Learned estimates of DFT results for known or invented materials.

Task: estimate the ML-r2SCAN result for amorphous S67Al33 oxynitride with 34% N (remark: a learned potential made the glass).
Answer: estimated gap with tail states 3.16 eV

Task: estimate the ML-r2SCAN result for amorphous Si86Ta12Ti2 oxide (remark: a learned potential made the glass).
Answer: estimated gap with tail states 4.35 eV

Task: estimate the ML-HSE06 result for amorphous SiO$_2$-MgO-TiO$_2$ (molar ratio 68:26:6) (remark: a learned potential made the glass).
Answer: estimated gap with tail states 4.61 eV

Task: estimate the ML-r2SCAN+D3 result for amorphous Se$_{60}$Ge$_{20}$As$_{11}$Al$_9$ (remark: a learned potential made the glass).
Answer: estimated gap without tail states 1.75 eV

Q: What does ML-r2SCAN give for amorphous Si$_{0.69}$Ta$_{0.22}$Al$_{0.09}$O$_{1.5}$N$_{0.38}$ (remark: a learned potential made the glass)?
A: The estimated gap with tail states is 2.70 eV.

Q: What does ML-HSE06 give for amorphous Zn83La11As6 oxide (remark: a learned potential made the glass)?
A: The estimated gap with tail states is 3.70 eV.

Task: estimate the ML-HSE06 result for amorphous Se$_{73}$Ge$_{17}$Sb$_{10}$ (remark: a learned potential made the glass).
Answer: estimated gap without tail states 2.15 eV

Task: estimate the ML-HSE06 result for amorphous Ge$_{20}$Sb$_{20}$Te$_{60}$ (remark: a learned potential made the glass).
Answer: estimated gap without tail states 1.20 eV

Q: What does ML-r2SCAN give for amorphous Y$_2$O$_3$-SiO$_2$-Al$_2$O$_3$ (molar ratio 35.5:58.2:6.4) (remark: a learned potential made the glass)?
A: The estimated gap with tail states is 4.58 eV.

Q: What does ML-r2SCAN+D3 give for amorphous Se$_{68}$Ge$_{28}$Si$_4$ (remark: a learned potential made the glass)?
A: The estimated gap without tail states is 1.73 eV.

Q: What does ML-HSE06 give for amorphous Se$_{51}$Ge$_{22}$As$_{15}$Sb$_{12}$ (remark: a learned potential made the glass)?
A: The estimated gap without tail states is 1.92 eV.

Task: estimate the ML-r2SCAN result for amorphous Ti74La12Y8Si6 oxide (remark: a learned potential made the glass).
Answer: estimated gap with tail states 3.00 eV

Task: estimate the ML-HSE06 result for amorphous Ge25S75 (remark: a learned potential made the glass).
Answer: estimated gap without tail states 3.19 eV

Q: What does ML-r2SCAN+D3 give for amorphous Ge39Sb13Ga6Se42 (remark: a learned potential made the glass)?
A: The estimated gap without tail states is 1.29 eV.

Q: What does ML-HSE06 give for amorphous Se$_{81}$Si$_{16}$Sb$_3$ (remark: a learned potential made the glass)?
A: The estimated gap without tail states is 2.37 eV.

Q: What does ML-HSE06 give for amorphous La$_2$O$_3$-Al$_2$O$_3$-SiO$_2$ (molar ratio 31.5:29.8:38.7) (remark: a learned potential made the glass)?
A: The estimated gap with tail states is 5.48 eV.

Q: What does ML-r2SCAN give for amorphous SiO$_2$-Ta$_2$O$_5$-La$_2$O$_3$ (molar ratio 79.5:12:8.4) (remark: a learned potential made the glass)?
A: The estimated gap with tail states is 4.11 eV.

Task: estimate the ML-HSE06 result for amorphous Al$_2$O$_3$-SiO$_2$-Ta$_2$O$_5$ (molar ratio 34.3:60.1:5.6) (remark: a learned potential made the glass).
Answer: estimated gap with tail states 5.34 eV

Q: What does ML-HSE06 give for amorphous TiO$_2$-Al$_2$O$_3$-Ta$_2$O$_5$ (molar ratio 63.9:23.1:12.9) (remark: a learned potential made the glass)?
A: The estimated gap with tail states is 4.17 eV.

Q: What does ML-r2SCAN give for amorphous Sb84Al16 oxynitride with 13% N (remark: a learned potential made the glass)?
A: The estimated gap with tail states is 2.33 eV.

Q: What does ML-r2SCAN give for amorphous Al$_2$O$_3$-SrO-SiO$_2$ (molar ratio 68.1:23.5:8.4) (remark: a learned potential made the glass)?
A: The estimated gap with tail states is 4.09 eV.

Q: What does ML-HSE06 give for amorphous Sn15Sb9Ga13Te63 (remark: a learned potential made the glass)?
A: The estimated gap without tail states is 1.28 eV.

Q: What does ML-r2SCAN give for amorphous Mg$_{0.62}$Sc$_{0.34}$Y$_{0.04}$O$_{1.09}$N$_{0.07}$ (remark: a learned potential made the glass)?
A: The estimated gap with tail states is 3.15 eV.

Task: estimate the ML-r2SCAN result for amorphous Ge67Mg33 oxide (remark: a learned potential made the glass).
Answer: estimated gap with tail states 3.46 eV

Q: What does ML-HSE06 give for amorphous Si$_{0.68}$La$_{0.16}$Mg$_{0.16}$O$_{1.61}$N$_{0.1}$ (remark: a learned potential made the glass)?
A: The estimated gap with tail states is 5.07 eV.

Q: What does ML-HSE06 give for amorphous Si90Ag10 oxynitride with 7% N (remark: a learned potential made the glass)?
A: The estimated gap with tail states is 4.70 eV.

Q: What does ML-r2SCAN give for amorphous Sr50As37Ta13 oxide (remark: a learned potential made the glass)?
A: The estimated gap with tail states is 3.78 eV.

Task: estimate the ML-HSE06 result for amorphous Y54Si29Al17 oxide (remark: a learned potential made the glass).
Answer: estimated gap with tail states 5.48 eV

Task: estimate the ML-HSE06 result for amorphous Si85Y13Al2 oxide (remark: a learned potential made the glass).
Answer: estimated gap with tail states 6.05 eV

Q: What does ML-r2SCAN give for amorphous Si$_{0.58}$Y$_{0.35}$Al$_{0.07}$O$_{1.17}$N$_{0.41}$ (remark: a learned potential made the glass)?
A: The estimated gap with tail states is 3.69 eV.

Q: What does ML-r2SCAN give for amorphous Ta60Al20Sc20 oxide (remark: a learned potential made the glass)?
A: The estimated gap with tail states is 3.76 eV.

Task: estimate the ML-HSE06 result for amorphous Al$_{0.8}$Ti$_{0.12}$Mg$_{0.08}$O$_{0.93}$N$_{0.4}$ (remark: a learned potential made the glass).
Answer: estimated gap with tail states 3.44 eV